Rough figures, taken from calculations and perturbed at random

approximate HSE06 run on monoclinic HfO2, complex of Ba in place of one Hf atom and Lu at a Hf site (remark: the host may rearrange around Ba_Hf–Lu_Hf(0); the host may rearrange around Ba_Hf(+1); a lower state of Ba_Hf(+1) may be missing) finished: pair binding energy (Ba_Hf(+1) + Lu_Hf(-1) → Ba_Hf–Lu_Hf(0)) = 0.68 eV
approximate HSE06 run on C-type Y2O3, V_O-H_i complex finished: binding energy associated with v_O(0) + H_i(-1) → v_O–H_i(-1) = -0.13 eV
approximate HSE06 run on wurtzite AlN (P63mc), substitutional Hf on the Al site directly beside the V_Al defect (remark: v_Al can rearrange into a lower defect) finished: binding energy (positive if they attract) (Hf_Al(+1) + v_Al(-3) → Hf_Al–v_Al(-2)) = 2.25 eV
approximate HSE06 run on quartz (SiO2) (P3221), Al at a Si site next to an extra, interstitial Li atom (remark: some electrons of Al_Si–Li_i(-2) may be the host's own; the host may rearrange around Li_i(-1)) finished: binding energy at E_F = the conduction band's bottom = -0.58 eV
approximate HSE06 run on 2H-WSe2 (P63/mmc), N occupying one Se site next to Mo occupying one W site finished: complex binding energy, Mo_W(0) + N_Se(-1) → Mo_W–N_Se(-1) = -0.45 eV
approximate HSE06 run on germanium, nearest-neighbour configuration of B at a site normally held by Ge and substitutional N on the Ge site finished: complex binding energy, B_Ge(-1) + N_Ge(+1) → B_Ge–N_Ge(0) = 0.01 eV
approximate HSE06 run on wurtzite ZnO (P63mc), Ga_Zn-In_Zn complex finished: binding energy for Ga_Zn(+1) + In_Zn(+1) → Ga_Zn–In_Zn(+2) = -0.57 eV
approximate HSE06 run on crystalline InGaZnO4, with Ga and Zn ordered in rows, nitrogen on the oxygen site next to a V_Ga vacancy (remark: the host may rearrange around N_O–v_Ga(0); the host may rearrange around v_Ga(0); v_Ga can rearrange into a lower defect) finished: binding energy of the neutral pair = 3.62 eV
approximate HSE06 run on In0.5Ga0.5As, with In and Ga in alternate (001) planes (the real alloy is mostly random), In vacancy beside S at an As site (remark: v_In can rearrange into a lower defect) finished: pair binding energy (S_As(+1) + v_In(-2) → S_As–v_In(-1)) = 1.21 eV
approximate HSE06 run on C (Fd-3m), B on C's site next to interstitial H finished: neutral-state association energy = 4.26 eV
approximate HSE06 run on silicon, one Au atom in place of a host Si atom in the first coordination shell of an extra H atom between lattice sites finished: reaction energy gain for Au_Si(-1) + H_i(-1) → Au_Si–H_i(-2) = 1.19 eV
approximate HSE06 run on bixbyite In2O3 (Ia-3), F at a site normally held by O with the Zr-on-In substitution as its nearest neighbour finished: fixed-charge binding energy for F_O(+1) + Zr_In(+1) → F_O–Zr_In(+2) = -0.45 eV
approximate HSE06 run on β-Si3N4, nearest-neighbor pair of hafnium at a silicon site and carbon replacing a silicon atom finished: complex binding energy, C_Si(-2) + Hf_Si(-1) → C_Si–Hf_Si(-3) = 1.62 eV
approximate HSE06 run on rock-salt MgO, one Na atom in place of a host Mg atom as a nearest neighbour of Al occupying one Mg site finished: binding energy, neutral complex from neutral partners = 6.82 eV
approximate HSE06 run on wurtzite BeO (P63mc), nearest-neighbor pair of an extra, interstitial hydrogen atom and lithium replacing a beryllium atom finished: binding energy (positive if they attract) (Li_Be(0) + H_i(+1) → Li_Be–H_i(+1)) = 0.59 eV
approximate HSE06 run on zinc-blende SiGe (F-43m), Sn-on-Ge substitution and the V_Ge defect side by side, an ordered alloy (remark: Sn_Ge–v_Ge(0) can rearrange into a lower defect; Sn_Ge(0) can rearrange into a lower defect; v_Ge(0) can rearrange into a lower defect) finished: binding energy (positive if they attract) (Sn_Ge(0) + v_Ge(0) → Sn_Ge–v_Ge(0)) = 0.26 eV
approximate HSE06 run on zinc-blende InP, V_P defect and C substituting for P side by side finished: stabilization energy of the pair in C_P(-1) + v_P(+1) → C_P–v_P(0) = 0.67 eV
approximate HSE06 run on 4H-SiC, B on C's site next to P on Si's site finished: binding energy evaluated at mid-gap = 1.25 eV
approximate HSE06 run on HfZrO4 (Pc), La on Hf's site next to a vacancy of O, an ordered alloy finished: binding energy (positive if they attract) (La_Hf(-1) + v_O(+1) → La_Hf–v_O(0)) = 0.97 eV
approximate HSE06 run on cubic Sc2O3 (Ia-3), nearest-neighbour pair of Mg occupying one Sc site and Mg at a site normally held by Sc finished: fixed-charge binding energy for Mg_Sc(-1) + Mg_Sc(-1) → Mg_Sc–Mg_Sc(-2) = -0.19 eV
approximate HSE06 run on HfSiO4 (I41/amd), complex of B replacing a Si atom and B on the Si site (remark: the host may rearrange around B_Si–B_Si(+1); a lower state of B_Si–B_Si(+1) may be missing) finished: complex binding energy, B_Si(0) + B_Si(+1) → B_Si–B_Si(+1) = 2.23 eV
approximate HSE06 run on α-Al2O3, F on O's site next to Ga on Al's site (remark: some electrons of Ga_Al(-2) may be the host's own) finished: binding energy when E_F lies at the conduction band's bottom = 0.7 eV
approximate HSE06 run on bulk hexagonal BN, substitutional Be on the B site adjacent to the Al_B substitutional defect finished: binding energy of the pair in charge state -1 = 0.25 eV
approximate HSE06 run on hexagonal La2O3, V_O defect with Zr on the La sublattice as its nearest neighbour (remark: a level of Zr_La(0) may be missing) finished: binding energy for all-neutral constituents = 0.24 eV